Estimates, from a fitted model

For each compound: ML-estimated linear thermal expansion coefficient [10⁻⁶/K]; ML-estimated bulk modulus [GPa]; ML-estimated formation enthalpy per atom [eV/atom]; ML-estimated thermal conductivity [W/(cm K)]
CeCoPdCr: 12.7 120 -0.30 0.0392
Bi4Ni6O9Cl6: 14.7 62 -1.25 0.0222
K1.1Bi0.9O3 (Pm-3m): 15.9 80 -1.32 0.0368
NP: 9.7 59 -0.02 0.480
GaZn2CuSe4: 8.9 66 -0.71 0.0472
CBr2: 36.1 9 0.12 0.0275
Ca4EuGa3O10 (Cm): 7.6 120 -2.94 0.0329
Mn0.9Fe0.1: 17.4 110 -0.06 0.077
Sr0.75Ca0.25CO3: 21.4 65 -2.53 0.0111
ErKW2O8: 10.1 110 -2.71 0.0292
Ni0.3Mn0.7O: 11.8 150 -1.80 0.073
SrIn0.93Ga0.07Ge: 18.0 45 -0.52 0.0361
CsAl3O2: 17.1 57 -1.76 0.0293
Rb3N: 39.9 10 0.08 0.0126
K3EuSi2O7: 12.2 69 -2.93 0.0284
Pt0.1Rh0.9: 8.7 260 0.00 0.97
K2Ni2SO6: 20.4 53 -1.72 0.0289
Rh0.7Ir0.3: 7.8 290 0.00 1.43
LiLu(WO4)2 (C2/c): 9.8 120 -2.68 0.0300
H6Pb6Se2O13: 22.9 35 -1.08 0.0084
Hf7As: 7.7 120 -0.41 0.055
BaSm2Al2O7: 9.4 160 -3.63 0.0316
PbWO3 (Pm-3m): 7.9 180 -1.65 0.144
K5BiO5: 24.3 37 -1.50 0.0155